The numbers that follow are not calculations or measurements: all are machine-learned estimates of what the specified method would give. Some random noise has been added.

For the complex formed by Ru incorporated on the Ga sublattice and a vacancy on the Ga sublattice (RuGa–VGa) in GaSb, the binding energy (positive if they attract) (between neutral defects) at the ML-HSE level of theory is 0.18 eV.
The ML-HSE value of the complex binding energy for neutral defects (energy released on pairing) for Sb on Al's site next to interstitial Pt in α-Al2O3 (R-3c) is 1.99 eV.
The binding energy (energy released on pairing) for neutral defects that ML-HSE assigns to a vacancy of O next to Ru on Zr's site in ZrSiO4 (I41/amd) is 4.0 eV.
According to ML-HSE, the binding energy (positive if they attract) (between neutral defects) for a bromine dopant on an oxygen site paired with a ruthenium dopant on an aluminum site in corundum (alumina) equals 2.0 eV.
